Output of a DFT surrogate for possibly hypothetical materials (not calculations).

Formula, Method, Remark, Separation work [J m⁻²]
Zn(0001) on Ta2O5(100) (B-type pentoxide structure), ML-r2SCAN+rVV10, this method failed a lab check, 0.50